Properties predicted by machine learning for materials that may not exist (not simulated directly).

## Ba$_2$Si$_5$N$_8$ (space group Pmn2$_1$), Al incorporated on the Si sublattice
ML-DFT-HSE06 results
remark: further charges may be stable
acceptor level (0/-1) above E$_v$: 0.66 eV

## GaCu$_2$BS$_4$ (space group I$\bar{4}$), vanadium incorporated on the Cu sublattice
ML-r2SCAN with HSE06 band edges results
remark: further charges may be stable
acceptor level (0/-1) above E$_v$: 2.36 eV

## Sr$_4$Al$_2$O$_8$ (space group P2$_1$/c), missing Al atom
ML-r2SCAN with HSE06 band edges results
remark: further charges may be stable
acceptor level (0/-1) above E$_v$: 1.94 eV

## calcium yttrium hafnium selenide (CaY$_2$HfSe$_6$) (space group R$\bar{3}$m), missing Ca atom
ML-r2SCAN+rVV10 with HSE06 band edges results
remark: further charges may be stable
acceptor level (0/-1) above E$_v$: 0.25 eV

## InAl2As3 (space group Cc), Sn on In's site
ML-DD-RSH-CAM results
remark: further charges may be stable
acceptor level (0/-1) above E$_v$: 2.14 eV

## strontium scandium niobium oxide (Sr$_4$ScNbO$_8$) (space group C2/c), Li incorporated on the Sr sublattice
ML-r2SCAN with HSE06 band edges results
remark: further charges may be stable
acceptor level (0/-1) above E$_v$: 1.03 eV

## K2Te (space group Fm-3m), Sb on Te's site
ML-r2SCAN+rVV10 with HSE06 band edges results
remark: further charges may be stable
acceptor level (0/-1) above E$_v$: 1.97 eV

## AlNdSrGeO$_6$ (space group R3), Mg incorporated on the Nd sublattice
ML-DFT-HSE06 results
remark: further charges may be stable; 4f levels left out
acceptor level (0/-1) above E$_v$: 0.52 eV

## rubidium yttrium scandium telluride (Rb$_3$YSc$_2$Te$_6$) (space group C2/m), missing Rb atom
ML-DD-RSH-CAM results
remark: further charges may be stable
acceptor level (0/-1) above E$_v$: 0.03 eV

## La2S3 (space group C2/m), P on S's site
ML-DFT-HSE06 results
remark: further charges may be stable
acceptor level (0/-1) above E$_v$: 1.13 eV

## cation-ordered rock-salt lithium orthoniobate, Ho incorporated on the Li sublattice
ML-DFT-HSE06 results
remark: further charges may be stable; 4f levels left out
acceptor level (0/-1) above E$_v$: 4.79 eV

## indium antimonide (space group P6$_3$mc), Mn incorporated on the In sublattice
ML-r2SCAN with HSE06 band edges results
remark: further charges may be stable
acceptor level (0/-1) above E$_v$: 0.08 eV

## TiBa$_2$Si$_2$O$_8$ (space group P4bm), N incorporated on the O sublattice
ML-DD-RSH-CAM results
remark: further charges may be stable
acceptor level (0/-1) above E$_v$: 3.52 eV

## silica (space group Ibam), F incorporated on the Si sublattice
ML-DFT-HSE06 results
remark: further charges may be stable
acceptor level (0/-1) above E$_v$: 3.14 eV

## BAlS$_2$ (space group I$\bar{4}$2d), antisite S on the Al sublattice
ML-DFT-HSE06 results
remark: further charges may be stable
acceptor level (0/-1) above E$_v$: 1.16 eV

## C12H8IN3 (space group P-1), interstitial N
ML-DFT-HSE06 results
remark: further charges may be stable
acceptor level (0/-1) above E$_v$: 2.08 eV

## Ga2Mo3O12 (space group P21/c), Mg on Ga's site
ML-r2SCAN with HSE06 band edges results
remark: further charges may be stable
acceptor level (0/-1) above E$_v$: 1.14 eV

## ZnSrNF (space group P4/nmm), Fe incorporated on the Zn sublattice
ML-r2SCAN with HSE06 band edges results
remark: further charges may be stable
acceptor level (0/-1) above E$_v$: 2.16 eV

## KSbS$_2$ (space group P$\bar{1}$), antisite Sb on the S sublattice
ML-r2SCAN+rVV10 with HSE06 band edges results
remark: further charges may be stable
acceptor level (0/-1) above E$_v$: 1.22 eV

## germanium diselenide (space group P2$_1$/c), Sb incorporated on the Ge sublattice
ML-DD-RSH-CAM results
remark: further charges may be stable
acceptor level (0/-1) above E$_v$: 2.07 eV

## lithium niobite (space group R3m), N incorporated on the O sublattice
ML-DFT-HSE06 results
remark: further charges may be stable
acceptor level (0/-1) above E$_v$: 0.09 eV

## AgMg2InSe4 (space group Pmn21), Mg on In's site
ML-r2SCAN with HSE06 band edges results
remark: further charges may be stable
acceptor level (0/-1) above E$_v$: 0.43 eV

## rubidium beryllium vanadium oxide (RbBeVO$_4$) (space group Pna2$_1$), vanadium interstitial
ML-r2SCAN with HSE06 band edges results
remark: further charges may be stable
acceptor level (0/-1) above E$_v$: 4.29 eV

## BaSrTe2 (space group R-3m), Ba on Sr's site
ML-DFT-HSE06 results
remark: further charges may be stable
acceptor level (0/-1) above E$_v$: 2.71 eV

## MgCuSi$_3$N$_5$ (space group Cc), missing N atom
ML-DD-RSH-CAM results
remark: further charges may be stable
acceptor level (0/-1) above E$_v$: 3.24 eV

## hafnium tin oxide (HfSnO$_4$) (space group Cmmm), Al incorporated on the Hf sublattice
ML-DFT-HSE06 results
remark: further charges may be stable
acceptor level (0/-1) above E$_v$: 0.71 eV

## hafnium rhodium iridium arsenide (Hf$_2$RhIrAs$_2$) (space group Pm), C incorporated on the As sublattice
ML-r2SCAN with HSE06 band edges results
remark: further charges may be stable
acceptor level (0/-1) above E$_v$: 0.08 eV

## AgTlTe2 (space group I-42d), Te vacancy
ML-DFT-HSE06 results
remark: further charges may be stable
acceptor level (0/-1) above E$_v$: 0.32 eV

## KMg$_2$HP$_2$O$_8$ (space group P$\bar{1}$), C incorporated on the O sublattice
ML-DFT-HSE06 results
remark: further charges may be stable
acceptor level (0/-1) above E$_v$: 3.99 eV

## ScSbSe$_3$ (space group P2$_1$/m), Mg incorporated on the Sc sublattice
ML-r2SCAN+rVV10 with HSE06 band edges results
remark: further charges may be stable
acceptor level (0/-1) above E$_v$: 0.02 eV

## SiSeS (space group P2$_1$/c), Sb incorporated on the Se sublattice
ML-DFT-HSE06 results
remark: further charges may be stable
acceptor level (0/-1) above E$_v$: 2.03 eV

## tellurium dioxide (space group C2/c), N incorporated on the Te sublattice
ML-r2SCAN+rVV10 with HSE06 band edges results
remark: further charges may be stable
acceptor level (0/-1) above E$_v$: 1.11 eV